Predictions of a model fitted to DFT (not calculations).

Calculations on Mn7As4 (P-6m2) with ML-r²SCAN yield a C33 of 134 GPa.